Surrogate-model predictions for known or invented materials:

Calculations on a film of orthorhombic WTe₂ (001) on tetragonal AgGaSe₂ (101) with ML-r2SCAN+rVV10 with HSE06 band edges (remark: this method failed a lab check) yield an Ec − EF at the interface of 0.45 eV.

With ML-DFT (r2SCAN), we obtain for CuNi₂Sn₄ (No. 166) a bulk modulus of 101 GPa.

Calculations on the Al₂S₃(131) surface (No. 12) with ML-r2SCAN+rVV10 yield an ionization potential of 6.41 eV.

Calculations on O₆PbSc₂Sr₂ (No. 143) with ML-r2SCAN+rVV10 yield a predicted band gap of 3.11 eV.

Calculations on HfO₄Th (No. 88) with ML-r2SCAN and HSE06 yield an optical dielectric constant of 4.20.

Calculations on amorphous As84P16 oxide with ML-r2SCAN+rVV10 (remark: a learned potential made the glass) yield a modulus of elasticity in tension of 47.0 GPa.

With ML-r2SCAN+rVV10, we obtain for Hf₂₈Si₃Sc₂.₇O₆₆.₂ glass (remark: a learned potential made the glass) a modulus of elasticity in tension of 142 GPa.

Calculations on the K vacancy in KLi₄NbO₅ (No. 2) (at the allowed chemical potentials that minimize its formation energy) with ML-r2SCAN with HSE06 band edges (remark: further charges may be stable) yield a formation energy with the Fermi level at midgap of -0.34 eV.